# Neural-network predictions for real and hypothetical materials (not first-principles results)

With ML-DFT-r2SCAN, we obtain for Pd2In2Sn (P-3m1) an ε″ (interband, 1.5 eV) of 27.1.
Calculations on Zn8La2Ca (Immm) with ML-DFT-r2SCAN yield an ε″ (interband, 1.5 eV) of 26.4.
Calculations on Ca4MgGa3 (P4/mmm) with ML-DFT-r2SCAN yield an ε″ (interband, 1.5 eV) of 14.5.
Calculations on InV3Y4 (R-3m) with ML-DFT-r2SCAN yield an ε″ (interband, 1.5 eV) of 19.7.